Rough figures, taken from calculations and perturbed at random.

We report the approximate PBE0 transition level above valence band (+4/+1) for a pair made of C at the O position and Sr at the Hf position in ferroelectric orthorhombic HfO2 (remark: C_O–Sr_Hf(+4) has rearranged away from the named sites; C_O–Sr_Hf(+4) may not be converged) as 3.14 eV.
When a pair made of B at the C position and a C interstitial in 4H-SiC (remark: B_C–C_i(+2) has rearranged away from the named sites; B_C–C_i(+1) has rearranged away from the named sites) is treated with approximate DFT-HSE06, the transition level above valence band (+2/+1) is 1.70 eV.
Going by approximate PBE0, the transition level above valence band (+1/0) for a pair made of C at the Si position and a F interstitial in quartz (SiO2) (P3_221) (remark: C_Si–F_i(+1) can rearrange into a lower defect; C_Si–F_i(0) can rearrange into a lower defect; C_Si–F_i can rearrange into a lower defect) should be 2.14 eV.
The value we adopt for the approximate PBE0 transition level above valence band (-1/-3) of Ba on Hf's site next to La on Hf's site in monoclinic HfO2 (P21/c) (remark: the host may rearrange around Ba_Hf–La_Hf(-1)) is about 2.5 eV.
Checked the approximate PBE0 transition level above valence band (+3/+2) for a pair made of Ta at the Zr position and the O vacancy in m-ZrO2 and got 3.6 eV.
For the transition level above valence band (0/-1) of a pair made of La at the Ca position and Na at the Ca position in fluorite CaF2, approximate DFT-r2SCAN yields 8.11 eV.
For Ba on Hf's site next to interstitial Cu in monoclinic HfO2 (P21/c), the transition level above valence band (-1/-3) expected from approximate PBE0 is 5.24 eV.
